These calculated values have been blurred a little, so none is exact.

For reference, the approximate DFT-HSE06 segregation energy relative to bulk silicon for Li as an interstitial at the interface of Ge on Si(110) (1.59×10¹⁴ per cm²) is -0.1 eV.
For the segregation energy relative to bulk silicon of Si0.5Ge0.5 on (001) Si with Pb substitution for either Ge or Si at the interface (1.69×10¹⁴ atoms/cm²) (remark: the alloy is an ordered stand-in), approximate DFT-r2SCAN yields about -0.1 eV.
When Si0.75Ge0.25 on (001) Si with Mg substitution for either Ge or Si at the interface (1.69×10¹⁴ atoms/cm²) (remark: the alloy is an ordered stand-in) is treated with approximate DFT-r2SCAN, the segregation energy relative to bulk silicon is about -0.28 eV.
Evaluating the segregation energy from bulk Si0.75Ge0.25 for Si0.75Ge0.25 on (001) Si with B substitution for either Ge or Si at the interface (0.84×10¹⁴ atoms/cm²) (remark: the alloy is an ordered stand-in) with approximate DFT-r2SCAN gives about -0.05 eV.
Method: approximate DFT-r2SCAN; property: segregation energy from bulk Si0.5Ge0.5; structure: Si0.5Ge0.5 on (111) Si with In substitution for either Ge or Si at the interface (0.65×10¹⁴ atoms/cm²) (remark: the alloy is an ordered stand-in); value: 0.03 eV.
What does approximate DFT-r2SCAN give for the segregation energy from bulk GaAs of interfacial Mg occupying Al or Ga lattice sites in the AlAs/GaAs(001) heterostructure (0.78×10¹⁴ atoms/cm²)? about 0.0 eV.
In this work, the segregation energy relative to bulk germanium for GaAs on Ge(001) with N incorporated on Ge sites at the interface (0.78×10¹⁴ atoms/cm²) at the approximate DFT-r2SCAN level is -0.5 eV.
